ML estimates for real and hypothetical materials

[ML-PBEsol+U] perovskite VErO3: strongest infrared line's intensity = 765 km/mol
[ML-r2SCAN] Cd8Ga12PoTeO24 (Cmce): strongest infrared line's intensity = 3088 km/mol
[ML-PBEsol+U] Ag2MgK2Cl10F16 (P4/nmm, #129): strongest infrared line's intensity = 2365 km/mol
[ML-r²SCAN+rVV10 and r²SCAN] Ag2BaSe2 (P-3m1, #164): strongest infrared line's intensity = 378 km/mol
[ML-r2SCAN] Pt2Tl2S7 (Fd-3m, #227): strongest infrared line's intensity = 697 km/mol
[ML-r2SCAN] MgPbAs2O8 (P2221, #17): strongest infrared line's intensity = 1143 km/mol
[ML-r2SCAN] Bi3TeO9Al (P63, #173): strongest infrared line's intensity = 2244 km/mol
[ML-r²SCAN+U and HSE06] InScMnF6 (P312, #149): strongest infrared line's intensity = 1106 km/mol
[ML-r²SCAN and HSE06] Zr3Ca2O8 (P-1, #2): strongest infrared line's intensity = 2173 km/mol
[ML-r²SCAN+rVV10 and r²SCAN] CuY3GeSe7 (P63, #173): strongest infrared line's intensity = 854 km/mol
[ML-r²SCAN+rVV10 and r²SCAN] Ag5La3Ba3Te9S2 (P3, #143): strongest infrared line's intensity = 988 km/mol
[ML-r2SCAN] TaBe2N3 (P222, #16): strongest infrared line's intensity = 1400 km/mol
[ML-r²SCAN+rVV10 and r²SCAN] Ba5P4 (Cmce, #64): strongest infrared line's intensity = 1101 km/mol
[ML-r2SCAN] NbYO4 (I41/a, #88): strongest infrared line's intensity = 2739 km/mol
[ML-r2SCAN] Cs2BeMnC6P6 (Fm-3m, #225): strongest infrared line's intensity = 1869 km/mol
[ML-r2SCAN] Sr5B3O9Br (C2221, #20): strongest infrared line's intensity = 2934 km/mol
[ML-r²SCAN and HSE06] CoNa2GeS4 (Pc, #7): strongest infrared line's intensity = 306 km/mol
[ML-r²SCAN+U and HSE06] Ca4Nb2O9 (P-3c1): strongest infrared line's intensity = 3620 km/mol
[ML-r2SCAN] BeGeN2 (Pna21, #33): strongest infrared line's intensity = 778 km/mol
[ML-r²SCAN and HSE06] Tc2CuLiF11 (P-1, #2): strongest infrared line's intensity = 1090 km/mol
[ML-r²SCAN+U and HSE06] WHfMn2O8 (Cmmm, #65): strongest infrared line's intensity = 4234 km/mol
[ML-r2SCAN] ZnCN2 (R-3m, #166): strongest infrared line's intensity = 4711 km/mol
[ML-r²SCAN+U and HSE06] Ge2MoO6 (C2/c): strongest infrared line's intensity = 1611 km/mol
[ML-r2SCAN] Al3CuO5 (Cm, #8): strongest infrared line's intensity = 1086 km/mol
[ML-r2SCAN] AgGaSe2O8 (C2/m, #12): strongest infrared line's intensity = 1461 km/mol
[ML-r2SCAN] Na2Se2O7 (C2/c, #15): strongest infrared line's intensity = 689 km/mol
[ML-r2SCAN] RhBiSr3O6 (R-3c, #167): strongest infrared line's intensity = 1665 km/mol
[ML-r2SCAN] Mo6Re6GaInSe8S8 (R3, #146): strongest infrared line's intensity = 409 km/mol
[ML-r²SCAN+rVV10 and r²SCAN] Fe2Sc3Te5Br3Cl2O15 (Cc, #9): strongest infrared line's intensity = 2909 km/mol
[ML-r²SCAN+U and HSE06] Ga3FeSr2O8 (P21, #4): strongest infrared line's intensity = 816 km/mol
[ML-r2SCAN] CaSiF6 (R-3, #148): strongest infrared line's intensity = 1357 km/mol
[ML-r2SCAN] ZrZnN2 (P63/mmc, #194): strongest infrared line's intensity = 4229 km/mol